# Output of a DFT surrogate for real and hypothetical materials (not first-principles results)

Calculations on FeCeTeO₆ [P3̄1c] (at 300 kelvin) with ML-r²SCAN+U yield a lattice contribution to thermal conductivity in the isotopically pure limit of 5.5 W/mK.
Calculations on CoNaIO₆ [P312] (at 300 kelvin) with ML-r²SCAN yield a lattice contribution to thermal conductivity in the isotopically pure limit of 8.5 W/mK.
Calculations on CrRuS₄ [P1̄] (at 300 kelvin) with ML-r²SCAN+U yield a lattice contribution to thermal conductivity in the isotopically pure limit of 19.9 W/mK.
With ML-r²SCAN+rVV10, we obtain for GaInMg₂Te₄S [P3̄m1] (at 300 kelvin) a lattice contribution to thermal conductivity in the isotopically pure limit of 2.65 W/mK.
With ML-r²SCAN+rVV10, we obtain for SnMgAg₂Te₄ [I4̄2m] (at 300 kelvin) a lattice contribution to thermal conductivity in the isotopically pure limit of 1.04 W/mK.
Calculations on Zn₇BaSe₈ [F4̄3m] (at 300 kelvin) with ML-r²SCAN yield a lattice contribution to thermal conductivity in the isotopically pure limit of 3.3 W/mK.
With ML-r²SCAN, we obtain for ordered ZnSiAs₀.₅P₁.₅ [C2] (at 300 kelvin) a lattice contribution to thermal conductivity in the isotopically pure limit of 24.2 W/mK.
With ML-r²SCAN, we obtain for ordered CuIn₀.₅Al₀.₅Se₁.₅S₀.₅ [P1] (at 300 kelvin) a lattice contribution to thermal conductivity in the isotopically pure limit of 5.1 W/mK.